{"compound": "FeMn2CdTe4", "space_group": "I-42m, tetragonal", "method": "ML-r²SCAN and r²SCAN+rVV10", "maximum polar-mode LO frequency ωLO [1/cm]": 217}
{"compound": "SrP3", "space_group": "Aea2, orthorhombic", "method": "ML-r²SCAN+rVV10 and r²SCAN", "maximum polar-mode LO frequency ωLO [1/cm]": 467}
{"compound": "NbPu8As7Cl7O32", "space_group": "P2_1/c, monoclinic", "method": "ML-r²SCAN+U and HSE06", "maximum polar-mode LO frequency ωLO [1/cm]": 942}
{"compound": "BiCdO2I", "space_group": "P21/m", "method": "ML-r²SCAN and r²SCAN+rVV10", "maximum polar-mode LO frequency ωLO [1/cm]": 559}
{"compound": "Sr2ScAlS5", "space_group": "Cmc21", "method": "ML-DFT (r2SCAN)", "maximum polar-mode LO frequency ωLO [1/cm]": 523}
{"compound": "CrAs2O7", "space_group": "P2_1, monoclinic", "method": "ML-r²SCAN+U and HSE06", "maximum polar-mode LO frequency ωLO [1/cm]": 985}
{"compound": "MgGa2O2Se2", "space_group": "P1", "method": "ML-r²SCAN and r²SCAN+rVV10", "maximum polar-mode LO frequency ωLO [1/cm]": 716}
{"compound": "V2ErNa5O8", "space_group": "P2_12_12, orthorhombic", "method": "ML-DFT (r2SCAN)", "maximum polar-mode LO frequency ωLO [1/cm]": 818}